Surrogate-model predictions

We ran ML-r2SCAN+rVV10 on Y$_{2}$C(0001) on an YCu$_{5}$(10$\bar{1}$0) substrate and found that its work per unit area to separate the interface into two free surfaces is 2.7 J/m². When TaAs$_{2}$(20$\bar{1}$) on a Ti$_{8}$Se$_{3}$(20$\bar{1}$) substrate is calculated with ML-r2SCAN+rVV10, the work per unit area to separate the interface into two free surfaces is 4 J/m². We ran ML-r2SCAN+rVV10 on RuO$_{2}$(110) on a β-W(100) substrate and found that its work per unit area to separate the interface into two free surfaces is 4.3 J/m². When Ti$_{2}$C(100) on a CdGeAs$_{2}$(101) substrate is calculated with ML-r2SCAN+rVV10 (remark: this method failed a lab check: work of separation), the work per unit area to separate the interface into two free surfaces is 2.1 J/m². When Mo$_{3}$Si(111) on a Hf(0001) substrate is calculated with ML-r2SCAN+rVV10, the work per unit area to separate the interface into two free surfaces is 4.5 J/m². We ran ML-r2SCAN+rVV10 on LiPd(10$\bar{1}$0) on a Rh(100) substrate and found that its work per unit area to separate the interface into two free surfaces is 4 J/m². We ran ML-r2SCAN+rVV10 on Fm-3m Ir2P(110) on P-3m1 CaCd2As2(0001) (remark: this method failed a lab check: work of separation) and found that its work per unit area to separate the interface into two free surfaces is 1.6 J/m². We ran ML-r2SCAN+rVV10 on Ni$_{3}$Sn$_{4}$(20$\bar{1}$) on a Mo$_{3}$Al$_{2}$C(110) substrate and found that its work per unit area to separate the interface into two free surfaces is 3 J/m². When CoB(110) on a MgAl$_{2}$O$_{4}$(110) substrate is calculated with ML-r2SCAN+rVV10 (remark: this method failed a lab check: work of separation), the work per unit area to separate the interface into two free surfaces is 1.5 J/m². We ran ML-r2SCAN+rVV10 on TaC(100) on a Ti$_{3}$AlN(100) substrate and found that its work per unit area to separate the interface into two free surfaces is 2.6 J/m². We ran ML-r2SCAN+rVV10 on PtGe$_{2}$(101) on an AlP(110) substrate (remark: this method failed a lab check: work of separation) and found that its work per unit area to separate the interface into two free surfaces is 1.4 J/m². We ran ML-r2SCAN+rVV10 on NbAu$_{2}$(10$\bar{1}$1) on a Na$_{2}$PtO$_{2}$(010) substrate (remark: this method failed a lab check: work of separation) and found that its work per unit area to separate the interface into two free surfaces is 1.5 J/m². We ran ML-r2SCAN+rVV10 on the Ta-terminated Ta$_{2}$AlC(0001)–Pt$_{3}$Sn(111) interface (remark: this method has passed no lab check, and failed one on pairs that react) and found that its reversible work per unit area to separate the interface into two free surfaces is 4.8 J/m². We ran ML-r2SCAN+rVV10 on Pm-3m BaZrO3(100) on I-42m Cu2CdSiTe4(001) and found that its work per unit area to separate the interface into two free surfaces is 0.8 J/m². When Ir$_{2}$P(110) on a Co$_{2}$FeAl(110) substrate is calculated with ML-r2SCAN+rVV10, the work per unit area to separate the interface into two free surfaces is 4.9 J/m². We ran ML-r2SCAN+rVV10 on As(0001) on a WS$_{2}$(0001) substrate (remark: this method failed a lab check: work of separation) and found that its work per unit area to separate the interface into two free surfaces is 0.3 J/m².